Machine-learning estimates, not calculations

ML-r2SCAN+rVV10 run on C2/m TaSb2(001) on R-3c LaAlO3(01-12) (remark: this method failed a lab check: work of separation) finished: work of separation = 2.02 J m-2
ML-r2SCAN+rVV10 run on δ-Ni2Si(001)/rhombohedral InBO3(10-14) junction (remark: this method failed a lab check: work of separation) finished: work of separation = 1.61 J m-2
ML-r2SCAN+rVV10 run on tetragonal TaAs(103)/cubic NbC(100) junction finished: work of separation = 1.15 J m-2
ML-r2SCAN+rVV10 run on Fm-3m Ag(100) on Cmmm BiTi8O7(010) finished: work of separation = 1.53 J m-2
ML-r2SCAN+rVV10 run on Pm-3m Cu3Au(100) on Fm-3m Cu(110) finished: work of separation = 3.26 J m-2
ML-r2SCAN+rVV10 run on Fd-3m NdMg2(110) on Fd-3m LaMg2(100) finished: work of separation = 1.76 J m-2
ML-r2SCAN+rVV10 run on C49 ZrSi2(021)/orthorhombic IrGe(001) junction finished: work of separation = 2.99 J m-2
ML-r2SCAN+rVV10 run on tetragonal NbTe4(111)/trigonal HfS2(0001) junction (remark: this method failed a lab check: work of separation) finished: work of separation = 0.21 J m-2
ML-r2SCAN+rVV10 run on Ga(010) on top of TiN(001) (remark: this method has passed no lab check, and failed one on pairs that react) finished: work of separation = 1.24 J m-2
ML-r2SCAN+rVV10 run on tetragonal Cr5B3(101)/cubic YMg(110) junction finished: work of separation = 3.76 J m-2
ML-r2SCAN+rVV10 run on MAX-phase Ti2AlN(10-10)/trigonal Ni2In3(01-11) junction finished: work of separation = 1.63 J m-2
ML-r2SCAN+rVV10 run on cubic YMg(110)/delafossite PtCoO2(0001) junction finished: work of separation = 5.48 J m-2
ML-r2SCAN+rVV10 run on tetragonal Na3PaF8(110)/TiO2(101) (I41/amd) junction finished: work of separation = 0.49 J m-2
ML-r2SCAN+rVV10 run on I4/mmm Pt2Si(101) on I4/mcm CuAl2(101) finished: work of separation = 2.82 J m-2
ML-r2SCAN+rVV10 run on α-V3S(100)/cubic SiC2N4(100) junction (remark: this method failed a lab check: work of separation) finished: work of separation = 1.78 J m-2
ML-r2SCAN+rVV10 run on A15 Nb3Te(110)/ferroelectric orthorhombic ZrO2(100) junction (remark: this method failed a lab check: work of separation) finished: work of separation = 2.32 J m-2